formula	space group	case	functional	migration barrier [eV]
ScHf5	Cm, no. 8	interstitial Hf (Hf_i) diffusion, path: the easiest	ML-r²SCAN on a learned potential's paths	0.40
CaYCuTeS2	Cmcm, no. 63	Ca vacancy (Vac_Ca) diffusion, ion charge: 1, path: the easiest	ML-r²SCAN on a learned potential's paths	1.08
Ti2PdAs2	P63/mmc	As migration by the interstitial mechanism, path: the easiest	ML-r²SCAN on a learned potential's paths	0.63
Cd2Nb2O7 (cadmium pyroniobate)	I-42d, no. 122	O vacancy (Vac_O) diffusion, ion charge: -2, path: the easiest	ML-r²SCAN on a learned potential's paths	0.61
CsYS2	P63/mmc	S migration by the vacancy mechanism, charge: -2, path: the easiest	ML-r²SCAN+rVV10 on a learned potential's paths	1.27
Ba2Ag2SeSF2	P4mm	Ag migration by the vacancy mechanism, charge: 1, path: the easiest	ML-HSE06 on a learned potential's paths	0.12
BaSiO3 (barium metasilicate)	R-3, no. 148	Ba vacancy (Vac_Ba) diffusion, ion charge: 2, path: the easiest	ML-r²SCAN on a learned potential's paths	1.08
KNaCuP2O7	P21/c, no. 14	O vacancy (Vac_O) diffusion, ion charge: -2, path: the easiest	ML-r²SCAN on a learned potential's paths	0.71
Sr23HgSi8O40	Pmm2, no. 25	Hg vacancy (Vac_Hg) diffusion, ion charge: 2, path: the easiest	ML-HSE06 on a learned potential's paths	1.69
NiMoO4 (nickel molybdate)	P2/c, no. 13	Ni vacancy (Vac_Ni) diffusion, ion charge: 2, path: the easiest	ML-r²SCAN+U on a learned potential's paths	1.88
BeSe (beryllium selenide)	F-43m, no. 216	Be vacancy (Vac_Be) diffusion, ion charge: 2, path: the easiest	ML-r²SCAN on a learned potential's paths	1.67
SmTaO4 (samarium tantalate)	C2/c, no. 15	O vacancy (Vac_O) diffusion, ion charge: -2, path: the easiest	ML-r²SCAN on a learned potential's paths	0.68
Ca2V2O5	Pnma, no. 62	Ca vacancy (Va_Ca) diffusion, ion charge: 2, path: the easiest	ML-r²SCAN on a learned potential's paths	1.13
BaCu2O3	Cmmm, no. 65	Ba vacancy (Vac_Ba) diffusion, ion charge: 2, path: the easiest	ML-HSE06 on a learned potential's paths	2.25
Y5Mo2O12	C2, no. 5	interstitial Y (Y_i) diffusion, ion charge: 3, path: the easiest	ML-r²SCAN+U on a learned potential's paths	2.22
La3CuGeSe7	P63, no. 173	interstitial Cu (Cu_i) diffusion, ion charge: 1, path: the easiest	ML-HSE06 on a learned potential's paths	0.24
ScAl4Sb3O12	Pmna, no. 53	Sc vacancy (Vac_Sc) diffusion, ion charge: 2, path: the easiest	ML-r²SCAN on a learned potential's paths	2.90
Tm2WO6	P-6m2	O migration by the vacancy mechanism, charge: -2, path: the easiest	ML-HSE06 on a learned potential's paths	0.73
Cr3Li	Pm-3n, no. 223	Cr vacancy (Vac_Cr) diffusion, path: the easiest	ML-r²SCAN on a learned potential's paths	0.96
BaTiO3 (barium titanate)	Pm-3m, no. 221	Ba vacancy (Vac_Ba) diffusion, ion charge: 2, path: the easiest	ML-r²SCAN on a learned potential's paths	4.64
GdTeO3	Pnma, no. 62	Gd vacancy (Vac_Gd) diffusion, ion charge: 3, path: the easiest	ML-HSE06 on a learned potential's paths	2.64
YbZn2Al20	Fd-3m	Al migration by the interstitial mechanism, path: the easiest	ML-r²SCAN on a learned potential's paths	0.34
LuB3Te2O4	C2/m, no. 12	O vacancy (Vac_O) diffusion, ion charge: -2, path: the easiest	ML-r²SCAN on a learned potential's paths	1.35
Na3PO4	P-3m1	Na migration by the vacancy mechanism, charge: 1, path: the easiest	ML-r²SCAN on a learned potential's paths	0.35